compound	symmetry	functional	result
CsCaPuBr6	C2	ML-r2SCAN+U+rVV10	zero point energy 17.8 meV/atom
SrMg2ZnSi	I4mm	ML-r2SCAN	permittivity at 633 nm (ε2) 24.9